Surrogate-model predictions

formula & symmetry & case & method & result \\
\hline
tetragonal rutile SnO2 & - & complex of magnesium at a tin site and zirconium in place of one tin atom & ML-predicted HSE06 & binding energy with pair and constituents neutral 0.56 eV \\
monoclinic ZrO2 & - & substitutional Sr on the Zr site in the first coordination shell of As at a site normally held by O & estimated HSE06 & binding energy of the -1 complex 1.03 eV \\
zinc-blende SiC & - & Bi on Si's site next to Pt on C's site & ML-estimated HSE06 & binding energy evaluated at the valence band's top -0.95 eV \\
wurtzite GaN & - & Fe on the Ga sublattice directly beside Hf occupying one Ga site & surrogate HSE06 & binding energy at E_F = the valence band's top 0.09 eV \\
HfZrO4 & Pc & Cd_Hf substitution next to tungsten substituting for hafnium, an ordered alloy & ML-estimated HSE06 & charge-conserving binding energy for Cd_Hf(-2) + W_Hf(-3) → Cd_Hf–W_Hf(-5) -0.58 eV \\
α-Al2O3 & - & nearest-neighbor pair of titanium at an aluminum site and phosphorus at an aluminum site & estimated HSE06 & pair binding energy at total charge 0 0.71 eV \\
monoclinic HfO2 & - & interstitial Ni paired with an O_i interstitial & ML-estimated HSE06 & binding energy (positive if they attract) (between neutral defects) 2.23 eV \\
InGaZnO4 & P2/m & Cr at an interstitial site in the first coordination shell of one P atom in place of a host Zn atom, an ordered alloy & surrogate HSE06 & defect-pair binding energy for P_Zn(+1) + Cr_i(+1) → P_Zn–Cr_i(+2) 0.52 eV \\
cubic BAs & F-43m & F_As-V_As complex & ML-HSE06 & binding energy (positive if they attract) (F_As(+1) + v_As(+1) → F_As–v_As(+2)) 0.53 eV \\
α-quartz SiO2 & - & N_O substitutional defect with the O_i defect as its nearest neighbour & surrogate HSE06 & neutral binding energy 2.02 eV \\
wurtzite ZnO & - & Be_Zn-Zn_i pair & ML-HSE06 & neutral-state association energy 0.86 eV \\
zinc-blende ZnS & - & B replacing a Zn atom paired with a Mo_Zn substitution & surrogate HSE06 & defect-pair binding energy for B_Zn(+1) + Mo_Zn(-1) → B_Zn–Mo_Zn(0) 0.7 eV \\